Surrogate-model predictions

Compound; Method; Remark; Work of interfacial separation [J/m^2]
L12 ThRh3(110) on a tetragonal VNi3(001) substrate; ML-estimated r2SCAN+rVV10; -; 5.02
Fd-3m YIr2(111) on Fm-3m Na2S(111); ML-estimated r2SCAN+rVV10; this method failed a lab check: work of separation; 1.31
half-Heusler YPtSb(100) on an orthorhombic LiC(101) substrate; ML-estimated r2SCAN+rVV10; -; 0.92
F-43m HfPdSn(110) on Pnma MoO3(100); ML-estimated r2SCAN+rVV10; -; 2.01
hexagonal CaAgP(10-10) on an InSe(0001) (P-6m2) substrate; ML-estimated r2SCAN+rVV10; -; 0.64
orthorhombic HfSi2(021) on a hexagonal Zr5Al3C(10-10) substrate; ML-estimated r2SCAN+rVV10; -; 3.19
P63/mmc Ti3AlC2(0001) on R-3 CaSnO3(0001); ML-estimated r2SCAN+rVV10; this method failed a lab check: work of separation; 2.9
cubic LaS(100) on a hexagonal CdS(10-10) substrate; ML-estimated r2SCAN+rVV10; this method failed a lab check: work of separation; 0.97
Fm-3m Al(111) on Pm-3m Pd3Sn(100); ML-estimated r2SCAN+rVV10; -; 4.17
cubic TaIr3(100) on a B20 PdGa(100) substrate; ML-estimated r2SCAN+rVV10; -; 3.7
orthorhombic W2C(101) on a tetragonal KN3(100) substrate; ML-estimated r2SCAN+rVV10; this method failed a lab check: work of separation; 1.19
I4/mmm TiGa3(001) on I-42m Cu2ZnGeS4(001); ML-estimated r2SCAN+rVV10; this method failed a lab check: work of separation; 1.94
rhombohedral Bi3Se4(0001) on a rhombohedral GeTe(11-20) substrate; ML-estimated r2SCAN+rVV10; this method failed a lab check: work of separation; 0.27
pyrite-type PdSb2(100) on a tetragonal BaNb4O6(001) substrate; ML-estimated r2SCAN+rVV10; -; 0.81
hexagonal ScB2(10-11) on a cubic NaBr(100) substrate; ML-estimated r2SCAN+rVV10; this method failed a lab check: work of separation; 0.49
cubic Co2MnSi(111) on a hcp Lu(10-10) substrate; ML-estimated r2SCAN+rVV10; -; 4.13
rhombohedral GeTe(11-20) on a cubic ScN(100) substrate; ML-estimated r2SCAN+rVV10; -; 0.58
rhombohedral NaLuS2(10-14) on a sulvanite-type Cu3VSe4(110) substrate; ML-estimated r2SCAN+rVV10; -; 0.81
CsCl-type TbZn(110) on a TiSi2(021) (Cmcm) substrate; ML-estimated r2SCAN+rVV10; -; 2.76
tetragonal FePt(101) on a tetragonal CrO2(101) substrate; ML-estimated r2SCAN+rVV10; -; 2.35
tetragonal AgIn5Se8(001) on an orthorhombic BaTiO3(010) substrate; ML-estimated r2SCAN+rVV10; -; 0.4
cubic MgAg(100) on a cubic Co2MnSi(111) substrate; ML-estimated r2SCAN+rVV10; -; 2.96
hexagonal Hf2S(0001) on a cubic K2PdCl6(111) substrate; ML-estimated r2SCAN+rVV10; this method failed a lab check: work of separation; 3.3
tetragonal Fe2B(211) on an orthorhombic LaRh(010) substrate; ML-estimated r2SCAN+rVV10; -; 2.46